Surrogate-model predictions

Bi substituting for Ge directly beside an extra Na atom between lattice sites in diamond-cubic Ge (Fd-3m) was studied in ML-estimated HSE06, where its association energy for Bi_Ge(+1) + Na_i(+1) → Bi_Ge–Na_i(+2) equals -0.26 eV.
A single Ga atom replacing Be with one Y atom in place of a host Be atom as its nearest neighbour in wurtzite BeO (P63mc) was studied in estimated HSE06 (remark: shallow levels aren't counted), where its transition level above valence band (0/-2) equals 8.07 eV.
The first-neighbour pair formed by F on the O sublattice and a single Ca atom replacing In in InGaZnO4 (P2/m) (an ordered alloy) was studied in ML-estimated HSE06, where its binding energy of the +1 complex equals 0.32 eV.
Fe_i [+2] in θ-Al2O3 was studied in ML-predicted r2SCAN, where its long-range migration barrier equals 0.57 eV.
A nearest-neighbor pair of interstitial H and substitutional Fe on the Al sublattice in wurtzite AlN was studied in estimated HSE06, where its reaction energy gain for Fe_Al(0) + H_i(-1) → Fe_Al–H_i(-1) equals 0.58 eV.
A complex of Ag occupying one Si site and a single Se atom replacing Si at nearest-neighbour separation in diamond cubic Si (Fd-3m) was studied in surrogate HSE06, where its binding energy when E_F lies at the valence band's top equals 1.08 eV.
The first-neighbour pair formed by one P atom in place of a host Si atom and the Nb_Si substitutional defect in quartz (SiO2) (P3221) was studied in ML-HSE06 (remark: shallow levels aren't counted), where its CBM-referenced depth of ε(+2/+1) equals 4.41 eV.
Within ML-predicted HSE06, substitutional P on the O site as a nearest neighbour of Ta on the Hf sublattice in monoclinic HfO2 (P21/c) is found to have a defect-pair binding energy for P_O(+5) + Ta_Hf(+1) → P_O–Ta_Hf(+6) of -0.94 eV.